crystal	functional	remark	formation energy relative to the pure elements [eV per atom]
amorphous Nb64Ga22La14 oxide	ML-r²SCAN+rVV10	a learned potential made the glass	-2.83
a-In₀.₄₈Al₀.₄₁Ta₀.₁₁O₁.₆₁	ML-r²SCAN+rVV10	a learned potential made the glass	-2.52
a-S₃₅Se₆₅	ML-r²SCAN+rVV10	a learned potential made the glass	0.10
a-SiMgOxNy (Si:Mg = 81:19, O:N = 20:80)	ML-r²SCAN+rVV10	a learned potential made the glass	-1.45
a-Ag₄₀Se₂₈Te₃₂	ML-r²SCAN+rVV10	a learned potential made the glass	0.00
a-Ta₀.₅₁Ga₀.₂₇Ge₀.₂₂O₂.₁₂	ML-r²SCAN+rVV10	a learned potential made the glass	-2.51
B₂₈Co₃₆Fe₂₅Hf₁₁ amorphous alloy	ML-r²SCAN	a learned potential made the glass	-0.12
a-Ca₀.₆₅Lu₀.₃₅O₁.₁₇₅	ML-r²SCAN+rVV10	a learned potential made the glass	-3.25